Properties predicted by machine learning:

We ran ML-HSE06 on K3CsAs2O5(201) (space group Cm) (from the bulk band edges) and found that its valence band maximum below the vacuum level is 4.29 eV.
We ran ML-r²SCAN on TiGe2O6(110) (space group C2/c) (from the bulk band edges) and found that its valence band maximum below the vacuum level is 7.98 eV.
We ran ML-r2SCAN+U on the (10-10) surface of Mn3V6O11 (space group P-3m1) (from the bulk band edges) and found that its valence band maximum below the vacuum level is 3.97 eV.
We ran ML-HSE06 on the (010) surface of Ti3O3N2 (space group Cmcm) (from the bulk band edges) and found that its valence band maximum below the vacuum level is 7.18 eV.
We ran ML-r2SCAN+U on ZnBaF4(010) (space group Cmc21) (from the bulk band edges) and found that its valence band maximum below the vacuum level is 7.84 eV.
When CaMgSe2(101) (space group I-42d) (from the bulk band edges) is calculated with ML-HSE06, the valence band maximum below the vacuum level is 6.10 eV.
When the (001) surface of CsNb13O33 (space group C2/m) (from the bulk band edges) is calculated with ML-HSE06, the valence band maximum below the vacuum level is 7.01 eV.
We ran ML-HSE06 on the (10-10) surface of BaZn2F6 (space group P-31m) (from the bulk band edges) and found that its valence band maximum below the vacuum level is 8.96 eV.
When trirutile Ta2ZnO6(100) (from the bulk band edges) is calculated with ML-r²SCAN, the valence band maximum below the vacuum level is 8.08 eV.
When the (110) surface of AcTiTaO6 (space group P42nm) (from the bulk band edges) is calculated with ML-r2SCAN+U, the valence band maximum below the vacuum level is 6.65 eV.
When Sn3Ba4O10(001) (space group Cmce) (from the bulk band edges) is calculated with ML-HSE06, the valence band maximum below the vacuum level is 7.12 eV.
When AlY3O6(010) (space group Cmc21) (from the bulk band edges) is calculated with ML-HSE06, the valence band maximum below the vacuum level is 7.91 eV.